Estimated by a model fitted to DFT

Compound; Space group; System; Functional; Remark; +2/+1 thermodynamic level (from VBM) [eV]
monoclinic HfO2; P21/c; nearest-neighbor pair of a C_i interstitial and a W_Hf substitution; estimated HSE06; shallow levels aren't counted; 2.78